compound; symmetry; system; method; remark; ionisation energy [eV]
Rb2CuAsSe4; I-4, #82; (100) facet; ML-r2SCAN; -; 4.9
PbZnO2; R-3m; (21-31) surface; ML-r2SCAN; -; 4.6
CuGaBPO6; Cc; (010) surface; ML-r2SCAN; -; 5.4
KNaHf4N6; Pbcm; (131) surface; ML-r2SCAN; -; 3.7
Ca3AlO4F; I4/mcm, #140; (112) facet; ML-r2SCAN; -; 4.0
LiCa2Zn2As3; P63/mmc, #194; (0001) facet; ML-r2SCAN+rVV10; -; 3.9
ZnGeAs2; I-42d, #122; (310) facet; ML-r2SCAN; -; 5.1
AuVO4; I41/a, #88; (001) facet; ML-r2SCAN; -; 7.8
Cd2SiS4; I-42m, #121; (101) facet; ML-r2SCAN+rVV10; -; 6.6
ZnTa2O6; Pnma, #62; (101) facet; ML-PBEsol; -; 6.8
Rb2AcUTe4; P2/m, #10; (001) facet; ML-r2SCAN+rVV10; -; 1.5
CsSrPO4; P21/m; (10-1) surface; ML-r2SCAN; -; 4.7
TaTe2I2; C2/m; (001) surface; ML-r2SCAN+rVV10; -; 5.1
CaVO3; P21/m, #11; (100) facet; ML-r2SCAN; -; 3.3
TlSe; Pnnm, #58; (110) facet; ML-r2SCAN; -; 4.7
Be3Al2Ga4O12; P21/c, #14; (10-2) facet; ML-r2SCAN; -; 7.0
Cu2(PO4)(OH); P21/c, #14; (100) facet; ML-r2SCAN; -; 6.3
ScGaSiO5; Pnnm, #58; (010) facet; ML-r2SCAN; -; 8.0
Tb3Nb3N8; P21/c, #14; (001) facet; ML-r2SCAN; 4f levels left out; 5.3
wakefieldite (YVO4); -; (100) facet; ML-r2SCAN; -; 7.6
Rh3AlO6; Cmc21, #36; (110) facet; ML-r2SCAN; -; 5.4
Dy4Ti3O12; R-3, #148; (0001) facet; ML-r2SCAN; 4f levels left out; 6.2
CaRb2F8; P4/mcc, #124; (112) facet; ML-r2SCAN; -; 7.9
Na2SO4; Pnma, #62; (101) facet; ML-r2SCAN+rVV10; -; 5.8
Mg2SnO4; Imma, #74; (110) facet; ML-r2SCAN; -; 5.9
CaBa3RuIrO9; P63mc, #186; (10-10) facet; ML-r2SCAN; -; 3.0
K2Er2B2TeO10; P21/c, #14; (010) facet; ML-r2SCAN; 4f levels left out; 5.1
Hg2TeSe2; Cc, #9; (010) facet; ML-r2SCAN+rVV10; -; 5.3
Cs2Mg2Be3F12; P213, #198; (100) facet; ML-r2SCAN; -; 8.1
Sr3SbBO3; P63/mmc; (10-10) surface; ML-r2SCAN+rVV10; -; 3.6
CaBe2Ge3N6; Amm2; (100) surface; ML-r2SCAN+rVV10; -; 4.8
C8H6ClNO3; P43, #78; (100) facet; ML-r2SCAN; -; 6.0